Mg5Rh2 (C2/c), (010) surface / ML-r2SCAN / workfunction: 3.76 eV
Pd3As (#223), (310) face / ML-r2SCAN / workfunction: 4.78 eV